ML estimates:

Task: estimate the ML-DFT-r2SCAN result for a SnCu(210) slab (Pm-3m).
Answer: work function 4.39 eV

Task: estimate the ML-r²SCAN+rVV10 result for two-layer CuGaP2Se6 (remark: this method failed a lab check).
Answer: work of separation 0.279 J/m²

Q: What does ML-DFT-r2SCAN give for Sn at infinite dilution in Rh?
A: The heat of solution from its element is -0.70 eV.

Q: What does ML-DFT-r2SCAN give for ordered K0.25Na1.75Hf4O9 (Pca2_1)?
A: The mean electron mass is 1.39 m_e.